Surrogate-model predictions

- I-4 ZnAl2Se4(001) on Pnnm FeP2(101): estimated r2SCAN+rVV10 work of separation 1.18 J/m²